Machine-learning estimates, not calculations

[surrogate HSE06 hybrid DFT] 4H-SiC, complex formed by a Bi substitutional on C and an Al substitutional on Si (remark: shallow levels aren't counted): transition level ε(+1/0) measured from the VBM = 0.96 eV
[ML-estimated HSE06 hybrid DFT] alpha-Al2O3 (R-3c), Ta on Al's site next to Zn on Al's site (remark: shallow levels aren't counted): transition level ε(−2/−3) measured from the VBM = 7.83 eV
[ML-estimated HSE06 hybrid DFT] zircon (ZrSiO4), complex formed by the Na interstitial and the Li interstitial: association energy (positive = bound) for neutral defects = 1.68 eV
[ML-estimated HSE06 hybrid DFT] C (Fd-3m, no. 227), complex formed by the Mn interstitial and the Cr interstitial (remark: shallow levels aren't counted): transition level ε(+2/+1) measured from the VBM = 2.1 eV
[surrogate HSE06 hybrid DFT] wurtzite GaN (P63mc, no. 186), complex formed by interstitial Ga and a C substitutional on Ga (remark: shallow levels aren't counted): transition level ε(+4/+2) measured from the VBM = 0.95 eV
[ML-estimated HSE06 hybrid DFT] monoclinic ZrO2, complex formed by the Li interstitial and a Ca substitutional on Zr (remark: shallow levels aren't counted): transition level ε(+1/−1) measured from the VBM = 1.08 eV
[ML-predicted HSE06 hybrid DFT] tetragonal SrTiO3 (I4/mcm), F on O's site next to Sn on Sr's site: association energy (positive = bound) for F_O^{+1} + Sn_Sr^{0} -> (F_O–Sn_Sr)^{+1} = 0.03 eV
[surrogate HSE06 hybrid DFT] Cu2O (Pn-3m), Nb on Cu's site next to interstitial Fe: association energy (positive = bound) for Nb_Cu^{+2} + Fe_i^{+1} -> (Nb_Cu–Fe_i)^{+3} = -1.11 eV
[surrogate HSE06 hybrid DFT] diamond cubic Si (Fd-3m), O on Si's site next to interstitial O: association energy (positive = bound) for O_Si^{0} + O_i^{0} -> (O_Si–O_i)^{0} = 1.31 eV
[surrogate HSE06 hybrid DFT] zinc-blende InP (F-43m), Ag on In's site next to Sn on In's site: association energy (positive = bound) for Fermi energy at the conduction band edge = 0.58 eV
[ML-predicted HSE06 hybrid DFT] rutile SnO2 (P42/mnm), Ga on Sn's site next to La on Sn's site: association energy (positive = bound) for neutral defects = 1.12 eV
[ML-predicted HSE06 hybrid DFT] ordered Hf0.5Zr0.5O2 (Pc, no. 7), complex formed by a Ta substitutional on Hf and a Be substitutional on Hf, ordered alloy structure (remark: shallow levels aren't counted): transition level ε(−3/−5) measured from the VBM = 5.35 eV